Estimates, from a fitted model

ML-estimated highest phonon frequency [cm^-1]:
LiCsSeO4 = 949
ZnGeAs1.8Sb0.2 = 277
InP0.35Sb0.65 = 301
La6CeH8O15 = 2408
RbKPdN2 = 977
Ca0.2Sr1.8In0.97Te0.89O6 = 779
Al0.99Ge0.01 = 315
palladium monochloride = 324
Ta2H15N6Br7 = 2858
K7C4SN7 = 2139
Sr3MgAuO6 = 635
AlAgCl4 [#15] = 486
FeBi2S4 = 324
K2Na2H6O3Cl2F10 = 1938
Ca2Si5N8 = 1099
CoTe2C5N2F5 [#14] = 1957